Throughout this document, values are a machine-learned model's estimates of what the named functional would produce, not calculations or measurements. Some random noise has been added.

[surrogate r²SCAN] The segregation energy for a single P atom replacing Si at the interface of AgZn on Si(111) (remark: an idealized interface) is -1.1 eV.
The surrogate r²SCAN number for the interfacial segregation energy of an interstitial Ni atom at the plane of contact between Rh (fcc) and Si(111) (remark: an idealized interface) is -2.04 eV.
In surrogate r²SCAN, the minimum segregation energy (interface minus semiconductor interior, at the most favourable site) associated with the ErSb/Si(110) interface with the Mn_i defect (remark: an idealized interface) is about -1.44 eV.
Our surrogate r²SCAN estimate of the segregation energy per atom (most stable interface position minus a position inside the semiconductor) for a single C interstitial sitting between the CoSi film and the SiGe(110) surface (remark: an idealized interface) is -2.1 eV.
The surrogate r²SCAN number for the dopant segregation energy of interstitial Fe placed at the EuSi$_2$-on-Si(110) interface (remark: an idealized interface) is -2.9 eV.
With the surrogate r²SCAN functional, the segregation energy (negative when the best interface site is more stable than a site inside the semiconductor) for S on a host lattice site at the buried interface of Er$_3$Si$_5$-covered Si(110) (remark: an idealized interface) works out to -4.4 eV.
As for substitutional Al at an interface site in the Nb/SiGe(001) stack (remark: an idealized interface), the interfacial segregation energy with surrogate r²SCAN comes out at about -1.1 eV.
The predicted segregation energy per dopant atom for substitutional P at the Cu/Si(111) interface (remark: an idealized interface), using surrogate r²SCAN, is -0.8 eV.
The surrogate r²SCAN data give the minimum segregation energy (interface minus semiconductor interior, at the most favourable site) for NiAs$_2$ (relaxed from COD 9012572) on Si(001) with a single Al atom replacing Si at the interface (remark: an idealized interface) as -1.3 eV.
The short answer is that the surrogate r²SCAN interfacial segregation energy for one Sc atom in an interstitial position at the interface between Ag and Ge(111) (remark: an idealized interface) is -1.45 eV.
Property: interfacial segregation energy (energy at the preferred interface site, taking the semiconductor interior as zero); system: an interstitial Pd atom where CaGe (CrB type) meets Si(110) (remark: an idealized interface); surrogate r²SCAN value: -1.72 eV.
Surrogate r²SCAN segregation energy (minimum dopant energy over interface sites minus its energy within the semiconductor) for Se occupying one Si site at the interface between W$_5$Si$_3$ and Si(111) (remark: an idealized interface): about -1.80 eV.
Modelling an interstitial vanadium atom where V$_3$Ir meets Si(001) (remark: an idealized interface) with surrogate r²SCAN, one finds that the dopant segregation energy (positive if the dopant prefers the semiconductor interior to every interface site) is -2.68 eV.
In the case of an extra H atom between lattice sites at an interface site in the Hf/Si(110) stack (remark: an idealized interface), the segregation energy (negative when the best interface site is more stable than a site inside the semiconductor) from surrogate r²SCAN is -2.47 eV.
When S substituting for Ge at an interface site in the ZrVSi/Ge(110) stack (remark: an idealized interface) is treated with surrogate r²SCAN, the energy of segregation (dopant at the optimal interface site minus dopant in the semiconductor) is -3.7 eV.
For Nb at an interstitial site at the interface of EuSi$_2$ on Si(110) (remark: an idealized interface), the bulk-to-interface segregation energy expected from surrogate r²SCAN is about -2.6 eV.
